ML estimates for materials that may not exist (not simulated directly):

| crystal | method | remark | E [GPa] |
|---|---|---|---|
| cobalt-tantalum amorphous alloy (69 at.% Co and 31 at.% Ta, ρ = 2.167 g/cm³) | ML-r²SCAN+rVV10 | a learned potential made the glass | 183 |
| amorphous Ga48Zn40In12 oxide | ML-r²SCAN+rVV10 | a learned potential made the glass | 102 |
| amorphous silver-silicon (54 at.% Ag and 46 at.% Si) | ML-r²SCAN+rVV10 | a learned potential made the glass | 70 |
| amorphous Fe79Hf16Ti5 oxide | ML-r²SCAN+rVV10 | a learned potential made the glass | 112 |
| amorphous Zr63Ge25Ga12 oxide | ML-r²SCAN+rVV10 | a learned potential made the glass | 118 |
| amorphous B54Si46 | ML-r²SCAN | a learned potential made the glass; the modulus is about 15% above a fully relaxed glass's | 131 |
| amorphous germanium-arsenic-antimony-selenium (17 at.% Ge, 36 at.% As, 26 at.% Sb and 21 at.% Se) | ML-r²SCAN+rVV10 | a learned potential made the glass | 30.9 |
| a-Ti15Si14.7In4.4O65.9 | ML-r²SCAN+rVV10 | a learned potential made the glass | 82 |
| iron-zirconium-boron amorphous alloy (57 at.% Fe, 19 at.% Zr and 24 at.% B) | ML-r²SCAN | a learned potential made the glass; the modulus is about 15% above a fully relaxed glass's | 150 |
| amorphous Si89B6Al5 oxide | ML-r²SCAN+rVV10 | a learned potential made the glass | 65 |
| molybdenum-aluminum-zinc-boron amorphous alloy (56 at.% Mo, 17 at.% Al, 12 at.% Zn and 15 at.% B) | ML-r²SCAN | a learned potential made the glass; the modulus is about 15% above a fully relaxed glass's | 178 |
| a-Ti19.2Zr9.1Ta4.2O67.4 | ML-r²SCAN+rVV10 | a learned potential made the glass | 123 |
| a-Si33.5Al7.4O21.3N37.8 | ML-r²SCAN+rVV10 | a learned potential made the glass | 197 |
| a-In25.7Al11.9Ge2O60.4 | ML-r²SCAN+rVV10 | a learned potential made the glass | 114 |
| a-Zn29Al13.6Ti2.7O54.8 | ML-r²SCAN+rVV10 | a learned potential made the glass | 102 |
| iron-copper-boron amorphous alloy (73 at.% Fe, 5 at.% Cu and 22 at.% B) | ML-r²SCAN | a learned potential made the glass; the modulus is about 15% above a fully relaxed glass's | 175 |
| amorphous aluminum-germanium-tellurium (24 at.% Al, 11 at.% Ge and 65 at.% Te) | ML-r²SCAN+rVV10 | a learned potential made the glass | 24.8 |
| cobalt-tantalum amorphous alloy (91 at.% Co and 9 at.% Ta) | ML-r²SCAN | a learned potential made the glass; the modulus is about 15% above a fully relaxed glass's | 166 |
| a-Ta19.9Si7Sr4.7O68.4 | ML-r²SCAN+rVV10 | a learned potential made the glass | 77 |
| tungsten-hafnium-nickel-silicon amorphous alloy (71 at.% W, 13 at.% Hf, 11 at.% Ni and 5 at.% Si) | ML-r²SCAN | a learned potential made the glass; the modulus is about 15% above a fully relaxed glass's | 189 |
| a-IGZO (In:Zn:Ga = 55:41:4) | ML-r²SCAN+rVV10 | a learned potential made the glass | 103 |
| a-Hf24.4Ga5.8Si4.1O65.7 | ML-r²SCAN+rVV10 | a learned potential made the glass | 133 |
| cobalt-iron-tantalum-boron amorphous alloy (36 at.% Co, 31 at.% Fe, 4 at.% Ta and 29 at.% B) | ML-r²SCAN | a learned potential made the glass; the modulus is about 15% above a fully relaxed glass's | 203 |
| amorphous germanium-antimony-tellurium-selenium (26 at.% Ge, 18 at.% Sb, 35 at.% Te and 21 at.% Se) | ML-r²SCAN+rVV10 | a learned potential made the glass | 22.7 |
| a-Si26.8Zr8.9O49.4N14.8 | ML-r²SCAN+rVV10 | a learned potential made the glass | 103 |
| amorphous Si29Te71 | ML-r²SCAN+rVV10 | a learned potential made the glass | 16.1 |
| amorphous tin-lanthanum-antimony-selenium (23 at.% Sn, 13 at.% La, 31 at.% Sb and 33 at.% Se) | ML-r²SCAN+rVV10 | a learned potential made the glass | 33.2 |
| amorphous barium-boron-nitrogen-hydrogen (7 at.% Ba, 43 at.% B, 33 at.% N and 17 at.% H, ρ = 1.649 g/cm³) | ML-r²SCAN+rVV10 | a learned potential made the glass | 68 |
| amorphous Cu56Y33Al11 oxynitride with 50% N | ML-r²SCAN+rVV10 | a learned potential made the glass | 100 |
| a-Si20W7.9La6.5O49.8N15.7 | ML-r²SCAN+rVV10 | a learned potential made the glass | 82 |
| amorphous germanium-tellurium-selenium (23 at.% Ge, 11 at.% Te and 66 at.% Se) | ML-r²SCAN+rVV10 | a learned potential made the glass | 14.0 |
| amorphous tantalum-nitrogen-hydrogen (47 at.% Ta, 12 at.% N and 41 at.% H, ρ = 2.351 g/cm³) | ML-r²SCAN+rVV10 | a learned potential made the glass | 221 |